{"compound": "amorphous In57Ge28Ga15 oxide", "method": "ML-r2SCAN", "remark": "a learned potential made the glass", "static dielectric constant": 13.3}
{"compound": "SiAlON glass (31.9 at.% Si, 11.8 at.% Al, 5.6 at.% O and 50.6 at.% N)", "method": "ML-r2SCAN", "remark": "a learned potential made the glass", "static dielectric constant": 9.0}
{"compound": "scandium silicon aluminum oxide glass (Si/(Sc+Si+Al) = 0.26, Al/(Sc+Si+Al) = 0.25)", "method": "ML-r2SCAN", "remark": "a learned potential made the glass", "static dielectric constant": 11.5}
{"compound": "silicon aluminum germanium oxide glass (Al/(Si+Al+Ge) = 0.19, Ge/(Si+Al+Ge) = 0.17)", "method": "ML-r2SCAN", "remark": "a learned potential made the glass", "static dielectric constant": 4.56}